Compound  Symmetry  Case  Functional  Remark  Result
Fe(110) on CoSi(001) (FeSi structure)  -  -  ML-r²SCAN+rVV10  this method failed a lab check  interfacial work of separation 4.1 J/m2
Mg6CuNiIr  P21/c, #14  (100) slab  ML-DFT (r2SCAN)  -  adsorption energy E_ads of O at the r2SCAN level -1.8 eV
K3LiV2O  Pm, #6  -  ML-DFT (r2SCAN)  -  enthalpy of formation -0.5 eV atom⁻¹
monolayer InSe on Pb(111)  -  -  ML-r²SCAN+rVV10 with HSE06 band edges  this method failed a lab check  n-type Schottky barrier height 0.1 eV
Na2Ni5InSn2  I4/mmm  -  ML-DFT (r2SCAN)  -  shear elastic modulus 27 GPa
Tb3GeSe2  Immm, #71  -  ML-DFT (r2SCAN)  -  incompressibility 78 GPa
TaRh3 on AlGaAs2(001)  -  -  ML-DFT (r2SCAN)  -  interfacial energy 0.7 J/m2
Tl/Ge(111) contact  -  -  ML-r²SCAN with HSE06 band edges  this method failed a lab check  n-type Schottky barrier height 0.7 eV
amorphous Si49W31Ba20 oxide  -  -  ML-DFT (r2SCAN)  a learned potential made the glass  static dielectric constant 8
Mg8In5F  I-4  -  ML-DFT (r2SCAN)  -  estimated E_gap 0.0 eV
MgPd2In6  C2/m, #12  -  ML-DFT (r2SCAN)  -  enthalpy of formation -0.3 eV atom⁻¹
Pt2SnS6  C2/m, #12  F dopant on a S site (F_S)  ML-hybrid DFT (HSE06)  further charges may be stable  ε(+/0) − Ev 1.1 eV
cubic GaSb(110) covered by orthorhombic Ca2SnO4(010)  -  -  ML-r²SCAN+rVV10 with HSE06 band edges  -  barrier height for holes going from Ca2SnO4 to GaSb -3.3 eV
NiAu2Zn2  C2/m, #12  (20-1) slab  ML-DFT (r2SCAN)  -  E_vac − EF 4.7 eV
Mn5Ru6Si  Immm  -  ML-DFT (r2SCAN)  -  shear elastic modulus 127 GPa
tetragonal OsAl2(001) covered by orthorhombic Ag2BaSnS4(001)  -  -  ML-r²SCAN+rVV10 with HSE06 band edges  -  barrier height for holes going from Ag2BaSnS4 to OsAl2 0.2 eV
Be3Sc on amorphous HfO2  -  -  ML-DFT (r2SCAN)  a learned potential made the glass  work of adhesion Wad for rigid separation 3.6 J/m2
Be2Ti3CN4  P-4m2  -  ML-hybrid DFT (HSE06)  -  estimated E_gap 0.0 eV
amorphous Si67La18Sc15 oxynitride with 20% N  -  -  an ML model of a learned potential  -  density 3.5 g/cm^3
Ba2LuNbO6  Fm-3m  -  ML-DFT (r2SCAN)  -  incompressibility 154 GPa
CaV4IO7  P-4m2, #115  (201) slab  ML-DFT (r2SCAN)  -  specific surface energy 0.8 J/m2
MgH2Se2O8  P21/c  -  ML-hybrid DFT (HSE06)  -  estimated E_gap 5.7 eV
cubic Cr(100)/cubic Rb2S(111) stack  -  -  ML-r²SCAN+rVV10 with HSE06 band edges  this method failed a lab check  n-type Schottky barrier height 0.3 eV
glassy hafnium lanthanum barium zirconium oxide (Hf0.41La0.31Ba0.18Zr0.1O1.665)  -  -  ML-DFT (r2SCAN)  a learned potential made the glass  static dielectric constant 20
MgSc2SiO6  P21/c, #14  O vacancy defect (v_O)  ML-DD-RSH-CAM  further charges may be stable  ε(+/0) − Ev 5.2 eV
1L-HfSe2 supported on VTe2  -  -  ML-r²SCAN+rVV10 with HSE06 band edges  this method failed a lab check  n-type Schottky barrier height 0.3 eV
Er3GaS6  Cmc21  -  ML-r²SCAN+rVV10  without LO-TO splitting  maximum zone-center phonon frequency (no LO-TO splitting) 387 cm^-1
BaCaCu2As2  P-3m1, #164  -  ML-DFT (r2SCAN)  -  plasma energy ħω_p 0.7 eV
Mo3Os/BeTe(001) contact  -  -  ML-DFT (r2SCAN)  -  interfacial energy 1.7 J/m2
In0.3125Ga0.6875As0.6875P0.3125/AlxGa1−xAs (x = 0.5) heterojunction, coherently strained to (001)-oriented In0.2Ga0.8As  -  -  ML-HSE06 + SOC  this method failed a lab check  barrier height for electrons going from In0.3125Ga0.6875As0.6875P0.3125 to Al0.5Ga0.5As 0.5 eV
Ba9Fe3Os2Ru4O27  P63mc, #186  at 300 K  ML-r²SCAN+U  -  monoisotopic lattice thermal conductivity 2.3 W m-1 K-1
monolayer PtS2 on Ti(10-11)  -  -  ML-r²SCAN+rVV10  -  work of adhesion W_adh for rigid separation 6.6 J/m2